Estimated by a model fitted to DFT

At the ML-r2SCAN+rVV10 level, hexagonal VB2 (10-12) covered by CrB-type NiB (010) shows a work per unit area to separate the interface into two free surfaces of 4.08 J/m^2. According to ML-r2SCAN+rVV10, β-Zr2N2S (0001) covered by cubic TiC (100) (remark: this method failed a lab check: work of separation) has a work per unit area to separate the interface into two free surfaces of 2.01 J/m^2. At the ML-r2SCAN+rVV10 level, C15 YNi2 (111) covered by hexagonal ZrB2 (0001) shows a work per unit area to separate the interface into two free surfaces of 4.69 J/m^2. According to ML-r2SCAN+rVV10, trigonal Se (10-10) covered by hexagonal PtSn (10-10) (remark: this method failed a lab check: work of separation) has a work per unit area to separate the interface into two free surfaces of 0.67 J/m^2. At the ML-r2SCAN+rVV10 level, fcc Co (100) covered by tetragonal TaAs (103) shows a work per unit area to separate the interface into two free surfaces of 2.91 J/m^2. According to ML-r2SCAN+rVV10, C15 NdPt2 (110) covered by tetragonal Ir3Si (110) has a work per unit area to separate the interface into two free surfaces of 4.18 J/m^2. According to ML-r2SCAN+rVV10, orthorhombic Pt2Ge3 (100) covered by orthorhombic CoB (001) has a work per unit area to separate the interface into two free surfaces of 3.36 J/m^2. According to ML-r2SCAN+rVV10, orthorhombic NiSi (001) covered by tetragonal Mo5Si3 (110) has a work per unit area to separate the interface into two free surfaces of 3.68 J/m^2. According to ML-r2SCAN+rVV10, Pm-3m Pd3Sn(100) on P63/mmc NiSb(0001) has a work per unit area to separate the interface into two free surfaces of 3.39 J/m^2. At the ML-r2SCAN+rVV10 level, InSe (0001) (P63/mmc) covered by γ′-Cu3Al (100) (remark: this method failed a lab check: work of separation) shows a work per unit area to separate the interface into two free surfaces of 0.52 J/m^2. According to ML-r2SCAN+rVV10, hexagonal Pm (0001) covered by trigonal PtSe2 (0001) has a work per unit area to separate the interface into two free surfaces of 2.6 J/m^2. At the ML-r2SCAN+rVV10 level, half-Heusler YPtSb (100) covered by hexagonal Co (0001) (remark: this method failed a lab check: work of separation) shows a work per unit area to separate the interface into two free surfaces of 2.02 J/m^2. At the ML-r2SCAN+rVV10 level, rhombohedral Bi2Te3 (0001) covered by orthorhombic GeSe (001) shows a work per unit area to separate the interface into two free surfaces of 0.23 J/m^2. According to ML-r2SCAN+rVV10, cubic ZrRu (110) covered by orthorhombic Ru5Si3 (110) has a work per unit area to separate the interface into two free surfaces of 4.34 J/m^2. At the ML-r2SCAN+rVV10 level, hexagonal BaAgP (0001) covered by β′-NbRu (111) (remark: this method failed a lab check: work of separation) shows a work per unit area to separate the interface into two free surfaces of 2.04 J/m^2. At the ML-r2SCAN+rVV10 level, orthorhombic CsCuO (010) covered by fcc Pt (100) (remark: this method failed a lab check: work of separation) shows a work per unit area to separate the interface into two free surfaces of 0.86 J/m^2. At the ML-r2SCAN+rVV10 level, orthorhombic Sr2Sn (001) covered by cubic LaPt2 (100) (remark: this method failed a lab check: work of separation) shows a work per unit area to separate the interface into two free surfaces of 1.73 J/m^2. At the ML-r2SCAN+rVV10 level, Pm-3m CoAl(110) on Pnma NdRhO3(001) (remark: this method failed a lab check: work of separation) shows a work per unit area to separate the interface into two free surfaces of 3 J/m^2. At the ML-r2SCAN+rVV10 level, fcc Ag (100) covered by cubic CoSi (100) shows a work per unit area to separate the interface into two free surfaces of 2.24 J/m^2. At the ML-r2SCAN+rVV10 level, monoclinic BiO2 (100) covered by α-B6O (01-12) shows a work per unit area to separate the interface into two free surfaces of 3.81 J/m^2. At the ML-r2SCAN+rVV10 level, Cu (001)/Ta-terminated Ta2N (0001) (ε-Fe2N type) (remark: this method has passed no lab check, and failed one on pairs that react) shows a reversible work per unit area to separate the interface into two free surfaces of 4.45 J/m^2. At the ML-r2SCAN+rVV10 level, Pt3Sn (111)/OsB2 (110) (ruthenium diboride type) (remark: this method has passed no lab check, and failed one on pairs that react) shows a reversible work per unit area to separate the interface into two free surfaces of 3.26 J/m^2. According to ML-r2SCAN+rVV10, trigonal Te (10-10) covered by tetragonal TiAlN2 (110) [rock salt (100)] (remark: this method failed a lab check: work of separation) has a work per unit area to separate the interface into two free surfaces of 0.81 J/m^2. According to ML-r2SCAN+rVV10, fcc Pd (100) covered by cubic BaMoO3 (111) has a work per unit area to separate the interface into two free surfaces of 3.4 J/m^2.